Estimates from a network trained on simulations for real and hypothetical materials (not simulated directly):

N on O's site in Ba2PdThO6 (space group P1) was studied in ML-DD-RSH-CAM (remark: further charges may be stable), where its (0/−) charge transition level above the VBM equals 2.55 eV.
The point defect Si_Co in tetragonal BaLaCuCoO5 (space group P4mm, tetragonal) was studied in ML-r²SCAN with HSE06 band edges (remark: further charges may be stable), where its (0/−) charge transition level above the VBM equals 1.97 eV.
The point defect Ga_In in orthorhombic SrIn2Se4 (space group Fddd, orthorhombic) was studied in ML-hybrid DFT (HSE06) (remark: further charges may be stable), where its (0/−) charge transition level above the VBM equals 2.69 eV.
The point defect V_Cd in tetragonal AgCuCdSiSe4 (space group I-4, tetragonal) was studied in ML-r²SCAN+rVV10 with HSE06 band edges (remark: further charges may be stable), where its (0/−) charge transition level above the VBM equals 0.07 eV.
Within ML-hybrid DFT (HSE06), the point defect W_Nb in orthorhombic Rb2AgNbS4 (space group Fddd, orthorhombic) (remark: further charges may be stable) is found to have a (0/−) charge transition level above the VBM of 3.00 eV.
Within ML-r²SCAN with HSE06 band edges, the point defect K_Ba in rhombohedral Ba3ZnPtO6 (space group R-3c, rhombohedral) (remark: further charges may be stable) is found to have a (0/−) charge transition level above the VBM of 0.65 eV.
Within ML-hybrid DFT (HSE06), N on Sb's site in CdSnSbP (space group Cc) (remark: further charges may be stable) is found to have a (0/−) charge transition level above the VBM of 0.66 eV.
Within ML-r²SCAN with HSE06 band edges, the point defect Zn_Al in tetragonal Al4C2SeS (space group I-4, tetragonal) (remark: further charges may be stable) is found to have a (0/−) charge transition level above the VBM of 0.92 eV.
Within ML-hybrid DFT (HSE06), the point defect V_S in orthorhombic NaNbS6 (space group Cmcm, orthorhombic) (remark: further charges may be stable) is found to have a (0/−) charge transition level above the VBM of 1.57 eV.
Within ML-r²SCAN with HSE06 band edges, the point defect Cr_Zn in tetragonal ZnCN2 (zinc cyanamide) (space group I-42d, tetragonal) (remark: further charges may be stable) is found to have a (0/−) charge transition level above the VBM of 3.91 eV.
Within ML-DD-RSH-CAM, the point defect V_S in tetragonal Mg2SiS4 (space group I-42m, tetragonal) (remark: further charges may be stable) is found to have a (0/−) charge transition level above the VBM of 4.80 eV.
Within ML-r²SCAN+rVV10 with HSE06 band edges, the point defect I_Se in tetragonal BaSe3 (barium triselenide) (space group P-421m, tetragonal) (remark: further charges may be stable) is found to have a (0/−) charge transition level above the VBM of 1.33 eV.
The point defect Li_Sr in monoclinic SrCuScSe3 (space group P21/m, monoclinic) was studied in ML-hybrid DFT (HSE06) (remark: further charges may be stable), where its (0/−) charge transition level above the VBM equals 0.04 eV.
Within ML-r²SCAN+rVV10 with HSE06 band edges, the point defect N_Se in orthorhombic CsAsSe2 (space group Pbca, orthorhombic) (remark: further charges may be stable) is found to have a (0/−) charge transition level above the VBM of 0.73 eV.
The point defect F_i in rhombohedral Na2PuF6 (space group R3, rhombohedral) was studied in ML-r²SCAN with HSE06 band edges (remark: further charges may be stable), where its (0/−) charge transition level above the VBM equals 1.83 eV.
The point defect Al_Si in tetragonal Ag2BeSiS4 (space group I-4, tetragonal) was studied in ML-r²SCAN with HSE06 band edges (remark: further charges may be stable), where its (0/−) charge transition level above the VBM equals 0.31 eV.
Within ML-hybrid DFT (HSE06), the point defect V_I in tetragonal CeNI (space group P4/nmm, tetragonal) (remark: further charges may be stable) is found to have a (0/−) charge transition level above the VBM of 2.32 eV.
The point defect S_F in monoclinic CsAu2F7 (space group C2/c, monoclinic) was studied in ML-r²SCAN with HSE06 band edges (remark: further charges may be stable), where its (0/−) charge transition level above the VBM equals 3.14 eV.
Within ML-hybrid DFT (HSE06), the point defect N_O in trigonal K2TeO3 (potassium tellurite) (space group P-3, trigonal) (remark: further charges may be stable) is found to have a (0/−) charge transition level above the VBM of 2.58 eV.
The point defect V_S in tetragonal ordered ZnTe0.2S0.8 (space group I-4m2, tetragonal) was studied in ML-hybrid DFT (HSE06) (remark: further charges may be stable), where its (0/−) charge transition level above the VBM equals 1.80 eV.
Within ML-DD-RSH-CAM, the point defect N_O in orthorhombic Cs3IO5 (space group Cmcm, orthorhombic) (remark: further charges may be stable) is found to have a (0/−) charge transition level above the VBM of 4.87 eV.
Within ML-r²SCAN with HSE06 band edges, W on Y's site in YWN3 (space group C2/c) (remark: further charges may be stable) is found to have a (0/−) charge transition level above the VBM of 3.10 eV.
The point defect V_As in tetragonal ZnGeAs2 (zinc germanium arsenide) (space group I-42d, tetragonal) was studied in ML-r²SCAN with HSE06 band edges (remark: further charges may be stable), where its (0/−) charge transition level above the VBM equals 0.38 eV.
Sn on Bi's site in Bi4Ge3O12 (space group I-43d) was studied in ML-hybrid DFT (HSE06) (remark: further charges may be stable), where its (0/−) charge transition level above the VBM equals 2.33 eV.